# Neural-network predictions for known or invented materials (not calculations)

cubic ScCu<sub>3</sub> (space group Pm-3m, cubic) / ML-r²SCAN / light transmittance τ<sub>v</sub> of a 10 nm layer 25.9 %
orthorhombic Hf<sub>2</sub>Pd<sub>5</sub>Pr (space group Pbam, orthorhombic) / ML-r²SCAN / light transmittance τ<sub>v</sub> of a 10 nm layer 24.4 %
α-V<sub>2</sub>C / ML-r²SCAN / light transmittance τ<sub>v</sub> of a 10 nm layer 17.8 %
hexagonal GaB<sub>4</sub> (space group P6<sub>3</sub>/mmc, hexagonal) / ML-r²SCAN / light transmittance τ<sub>v</sub> of a 10 nm layer 55.4 %
rhombohedral La<sub>2</sub>PdSn (space group R3m, rhombohedral) / ML-r2SCAN+rVV10 / light transmittance τ<sub>v</sub> of a 10 nm layer 29.9 %
tetragonal Zn<sub>2</sub>AuIn<sub>2</sub> (space group P4/mbm, tetragonal) / ML-r²SCAN / light transmittance τ<sub>v</sub> of a 10 nm layer 14.3 %
hexagonal Zr<sub>3</sub>RhGa<sub>3</sub>Si<sub>2</sub> (space group P-62m, hexagonal) / ML-r²SCAN / light transmittance τ<sub>v</sub> of a 10 nm layer 20.2 %
tetragonal Sr<sub>2</sub>RhIr<sub>3</sub>Sn<sub>4</sub> (space group P-4m2, tetragonal) / ML-r²SCAN / light transmittance τ<sub>v</sub> of a 10 nm layer 33.1 %